# Values estimated by a neural network for known or invented materials (not calculations)

[ML-r²SCAN with hybrid band edges] Si0.6Nd0.4O1.8/1L WS2 (remark: a learned potential made the glass; this method failed a lab check; 4f levels left out): conduction-edge offset (Si0.6Nd0.4O1.8 minus WS2) = 2.6 eV
[ML-HSE06+SOC] Si1−xGex (x = 0.21875)/AlAs1−xSbx (x = 0.0625) heterostructure, coherently strained to (001)-oriented Al0.9375Ga0.0625As (remark: this method failed a lab check): CBO (AlAs0.9375Sb0.0625 relative to Si0.78125Ge0.21875) = 0.5 eV
[ML-r²SCAN with HSE06's shift] a-Ti–Ge–Te (29 at.% Ti, 14 at.% Ge and 57 at.% Te) (remark: a learned potential made the glass; this method failed a lab check): estimated Tauc optical gap = 1.2 eV
[ML-r²SCAN, quasi-harmonic to first order] MnS (F-43m): mean linear thermal expansion coefficient at 300 K from r2SCAN = 3 ×10⁻⁶ K⁻¹